Estimates for ideal, clean interfaces

| compound | method | remark | ideal work of separation (W_sep) [J/m^2] |
|---|---|---|---|
| IrO2(110) on Zr(10-10) | ML-r2SCAN+rVV10 | - | 6.3 |
| Pt2Ge(11-21) on LiCoO2(0001) | ML-r2SCAN+rVV10 | this method failed a lab check: work of separation | 1.12 |
| RhTe(10-11) on CaH2(001) | ML-r2SCAN+rVV10 | this method failed a lab check: work of separation | 1.1 |
| CuInS2(101) on SnSe2(0001) | ML-r2SCAN+rVV10 | - | 0.27 |
| HfGe2(001) on CuAl2(101) | ML-r2SCAN+rVV10 | - | 2.05 |
| Al(100) on trigonal SiO2(10-10) | ML-r2SCAN+rVV10 | this method failed a lab check: work of separation | 2.34 |
| SrHg(100) on Nb4AlC3(0001) | ML-r2SCAN+rVV10 | - | 2.52 |
| HfB2(0001) on CaAgAs(10-10) | ML-r2SCAN+rVV10 | this method failed a lab check: work of separation | 3.32 |